Estimates from a network trained on simulations for materials that may not exist (not simulated directly)

ML-r²SCAN+rVV10 with HSE06 band edges predicts that P-6m2 WN(0001) on R-3m Bi2Te2Se(0001) (remark: this method failed a lab check) has an electron Schottky barrier of -0.76 eV.
ML-r²SCAN+rVV10 with HSE06 band edges predicts that vanadium (100) on top of zirconium silicate (100) (remark: this method failed a lab check) has an electron Schottky barrier of 1.42 eV.
ML-r²SCAN+rVV10 with HSE06 band edges gives Ti2GaN (0001) on top of thallium hexachloroplatinate (110) (remark: this method failed a lab check) an electron Schottky barrier of 0.40 eV.
ML-r²SCAN+rVV10 with HSE06 band edges gives chromium dioxide (110) on top of AlInN2 (110) [wurtzite (10-10)] (remark: this method failed a lab check) an electron Schottky barrier of 1.65 eV.
ML-r²SCAN+rVV10 with HSE06 band edges gives divanadium carbide (111) on top of magnesium bismuthate (101) (remark: this method failed a lab check) an electron Schottky barrier of -1.02 eV.
ML-r²SCAN+rVV10 with HSE06 band edges predicts that Pm-3m NiAl(111) on P63/mmc Sc2O2S(0001) (remark: this method failed a lab check) has an electron Schottky barrier of 0.78 eV.
ML-r²SCAN+rVV10 with HSE06 band edges predicts that ruthenium dioxide (110) on top of cubic lanthanum aluminate (110), coincidence cell 2 (remark: this method failed a lab check) has an electron Schottky barrier of 2.68 eV.
ML-r²SCAN+rVV10 with HSE06 band edges predicts that ScPt (110) on top of CaGeF6 (01-12) (R-3) (remark: this method failed a lab check) has an electron Schottky barrier of 1.22 eV.